Estimates for ideal, clean interfaces

| Crystal | Theory | Remark | Separation work [J m⁻²] |
|---|---|---|---|
| Cu(100)/ThTe(110) junction | estimated r2SCAN+rVV10 | - | 2.19 |
| I41/amd Sn(110) on Fddd RuGa2(010) | estimated r2SCAN+rVV10 | this method failed a lab check: work of separation | 2.18 |